ML-r2SCAN+rVV10 with HSE06 band edges predicts that Pd (001) bonded to YPO4 (100) has an electron barrier of 4.2 eV.
ML-r2SCAN+rVV10 with HSE06 band edges predicts that Sb (0001) bonded to Sc2O3 (110) has an electron barrier of 3.2 eV.
ML-r2SCAN+rVV10 with HSE06 band edges gives Au (001) bonded to LiF (110) an electron barrier of 6.5 eV.
ML-r2SCAN+rVV10 with HSE06 band edges gives CoAl (110) bonded to diamond-type C (110) an electron barrier of 4.1 eV.
ML-r2SCAN+rVV10 with HSE06 band edges predicts that W(110) on Si2N2O(010) (sinoite structure) has an electron barrier of 3.9 eV.
ML-r2SCAN+rVV10 with HSE06 band edges predicts that Os(0001) on ZnO(11−20) (wurtzite structure) has an electron barrier of 0.2 eV.
ML-r2SCAN+rVV10 with HSE06 band edges predicts that La (111) bonded to Zr-terminated CaZrO3 (010) has an electron barrier of 1.0 eV.
ML-r2SCAN+rVV10 with HSE06 band edges gives Cu(111) on LiCl(110) (rock salt structure) an electron barrier of 3.9 eV.